# Neural-network predictions for materials that may not exist (not simulated directly)

According to ML-r²SCAN+rVV10, amorphous Si49Zr35H7O9 at 1.880 g/cm³ (remark: a learned potential made the glass) has an E_form of -0.70 eV/atom.
According to ML-r²SCAN, a-YTiCa (atomic ratio Y:Ti:Ca = 62:24:14) (remark: a learned potential made the glass) has an E_form of 0.22 eV/atom.
At the ML-r²SCAN+rVV10 level, non-crystalline Ta22.2Si6.2Ge1.2O70.4 (remark: a learned potential made the glass) shows an E_form of -2.96 eV/atom.
At the ML-r²SCAN level, non-crystalline WPS (atomic ratio W:P:S = 79:11:10) (remark: a learned potential made the glass) shows an E_form of 0.20 eV/atom.